Estimated by a model fitted to DFT

| Crystal | Symmetry | Case | Theory | Result |
|---|---|---|---|---|
| corundum (Al2O3) | - | K_i–Cu_i center | surrogate hybrid DFT (HSE06) | binding energy of the complex ((Cu_i-K_i)× from Cu_i′ + K_i•, energy released on pairing) 1.28 eV |
| 4H-CSi | - | Cr_i–B_Si center | ML-predicted hybrid DFT (HSE06) | binding energy of the complex (Fermi energy at the valence band edge, energy released on pairing) 2.03 eV |
| wurtzite ZnO | P63mc | Cl on O's site next to interstitial Zn | surrogate hybrid DFT (HSE06) | binding energy of the complex ((Cl_O-Zn_i)• from Cl_O• + Zn_i•• + 2 e⁻, energy released on pairing) -0.62 eV |
| wurtzite GaN | P63mc | C on N's site next to Y on Ga's site | ML-predicted hybrid DFT (HSE06) | binding energy of the complex (neutral pair from neutral constituents, energy released on pairing) 0.18 eV |